Machine-learning estimates, not calculations

4H-carborundum, nitrogen at an interstitial site neighboring beryllium on the silicon site by ML-predicted HSE06 (remark: shallow levels aren't counted) → charge-state transition level (-1/-2) referenced to the VBM 2.58 eV
α-aluminium oxide (#167), lutetium on the aluminum site neighboring germanium on the aluminum site by ML-HSE06 → pairing energy (neutral defects, positive = bound) 0.12 eV